Estimated by a model fitted to DFT

{"formula": "Pm-3n V3Sb(100) on Fm-3m K2SnCl6(100)", "xc": "ML-estimated r2SCAN+rVV10", "remark": "this method failed a lab check: work of separation", "work of interfacial separation [J m-2]": 1.19}
{"formula": "tetragonal WSi2(001) covered by orthorhombic ScGe(001)", "xc": "ML-estimated r2SCAN+rVV10", "work of interfacial separation [J m-2]": 2.41}
{"formula": "cubic PbS(100) covered by hexagonal Pd2Si(10-10)", "xc": "ML-estimated r2SCAN+rVV10", "remark": "this method failed a lab check: work of separation", "work of interfacial separation [J m-2]": 1.25}
{"formula": "orthorhombic CsS(010) covered by cubic Pd3Sn(111)", "xc": "ML-estimated r2SCAN+rVV10", "remark": "this method failed a lab check: work of separation", "work of interfacial separation [J m-2]": 0.83}
{"formula": "Fm-3m CoSi2(111) on Pm-3n Cr3Si(111)", "xc": "ML-estimated r2SCAN+rVV10", "work of interfacial separation [J m-2]": 5.04}
{"formula": "tetragonal ZrO2(100) covered by cubic ScAl3(110)", "xc": "ML-estimated r2SCAN+rVV10", "remark": "this method failed a lab check: work of separation", "work of interfacial separation [J m-2]": 1.59}
{"formula": "Ce(001) on a Si3N4(10−10) (α-silicon nitride type) substrate", "xc": "ML-estimated r2SCAN+rVV10", "remark": "this method failed its lab check", "work of separation (WoS) [J m-2]": 3.2}
{"formula": "P63/mmc Hf(10-10) on Fm-3m Ca(100)", "xc": "ML-estimated r2SCAN+rVV10", "work of interfacial separation [J m-2]": 1.74}
{"formula": "cubic ZrMo2(111) covered by trigonal Ti3O(10-10)", "xc": "ML-estimated r2SCAN+rVV10", "work of interfacial separation [J m-2]": 4.49}
{"formula": "cubic SrMg(110) covered by orthorhombic NbB(001)", "xc": "ML-estimated r2SCAN+rVV10", "work of interfacial separation [J m-2]": 1.88}
{"formula": "hexagonal BaAg5(11-21) covered by orthorhombic V6Si5(010)", "xc": "ML-estimated r2SCAN+rVV10", "work of interfacial separation [J m-2]": 2}
{"formula": "orthorhombic MoP2(010) covered by cubic LaNi2(100)", "xc": "ML-estimated r2SCAN+rVV10", "work of interfacial separation [J m-2]": 3.19}
{"formula": "orthorhombic TiB(001) covered by tetragonal NbAs(101)", "xc": "ML-estimated r2SCAN+rVV10", "work of interfacial separation [J m-2]": 4.32}
{"formula": "Co(0001) on a rock salt-structured NaF(001) substrate", "xc": "ML-estimated r2SCAN+rVV10", "remark": "this method failed a lab check: a work of adhesion's change between two substrates", "work of separation (WoS) [J m-2]": 0.38}
{"formula": "I4/mcm Cr5B3(101) on Fm-3m Au(110)", "xc": "ML-estimated r2SCAN+rVV10", "work of interfacial separation [J m-2]": 3.28}
{"formula": "Pnma TiB(001) on P-62m NaO(10-10)", "xc": "ML-estimated r2SCAN+rVV10", "remark": "this method failed a lab check: work of separation", "work of interfacial separation [J m-2]": 4.85}
{"formula": "orthorhombic FeAs2(010) covered by cubic RbBr(110)", "xc": "ML-estimated r2SCAN+rVV10", "work of interfacial separation [J m-2]": 0.21}
{"formula": "cubic SrMnO3(110) covered by hexagonal ThIr5(10-10)", "xc": "ML-estimated r2SCAN+rVV10", "remark": "this method failed a lab check: work of separation", "work of interfacial separation [J m-2]": 2.8}
{"formula": "Pm-3m CoGa(110) on Pm-3m CsCl(100)", "xc": "ML-estimated r2SCAN+rVV10", "remark": "this method failed a lab check: work of separation", "work of interfacial separation [J m-2]": 0.43}
{"formula": "Im-3m W(100) on Pm-3m MgPd(111)", "xc": "ML-estimated r2SCAN+rVV10", "work of interfacial separation [J m-2]": 4.04}
{"formula": "cubic CaO(100) covered by cubic TbMg(100)", "xc": "ML-estimated r2SCAN+rVV10", "remark": "this method failed a lab check: work of separation", "work of interfacial separation [J m-2]": 1.1}
{"formula": "monoclinic Zn2V2O7(110) covered by tetragonal TeO2(110)", "xc": "ML-estimated r2SCAN+rVV10", "work of interfacial separation [J m-2]": 0.76}
{"formula": "R-3m PtCoO2(0001) on I-42d AgGaTe2(101)", "xc": "ML-estimated r2SCAN+rVV10", "remark": "this method failed a lab check: work of separation", "work of interfacial separation [J m-2]": 3.17}
{"formula": "monoclinic CuNbO3(110) covered by hexagonal Co(10-10)", "xc": "ML-estimated r2SCAN+rVV10", "remark": "this method failed a lab check: work of separation", "work of interfacial separation [J m-2]": 1.52}
{"formula": "cubic YMg(110) covered by monoclinic Ni3Sn4(100)", "xc": "ML-estimated r2SCAN+rVV10", "work of interfacial separation [J m-2]": 2.91}
{"formula": "cubic Mo(110) covered by cubic LuRh2(111)", "xc": "ML-estimated r2SCAN+rVV10", "work of interfacial separation [J m-2]": 4.98}
{"formula": "tetragonal ZrAl3(001) covered by tetragonal NbAs(103)", "xc": "ML-estimated r2SCAN+rVV10", "work of interfacial separation [J m-2]": 2.24}
{"formula": "triclinic Mg2V2O7(001) covered by hexagonal Lu(0001)", "xc": "ML-estimated r2SCAN+rVV10", "remark": "this method failed a lab check: work of separation", "work of interfacial separation [J m-2]": 3.14}
{"formula": "P63/mmc Ti(10-11) on Ibam SiS2(100)", "xc": "ML-estimated r2SCAN+rVV10", "remark": "this method failed a lab check: work of separation", "work of interfacial separation [J m-2]": 2.23}
{"formula": "orthorhombic LaRhO3(100) covered by hexagonal Zr(0001)", "xc": "ML-estimated r2SCAN+rVV10", "remark": "this method failed a lab check: work of separation", "work of interfacial separation [J m-2]": 5.87}
{"formula": "P63/mmc Re(0001) on Pm-3n Nb3Pt(100)", "xc": "ML-estimated r2SCAN+rVV10", "work of interfacial separation [J m-2]": 4.99}
{"formula": "hexagonal Hf2S(0001) covered by cubic LuIr2(111)", "xc": "ML-estimated r2SCAN+rVV10", "work of interfacial separation [J m-2]": 5.19}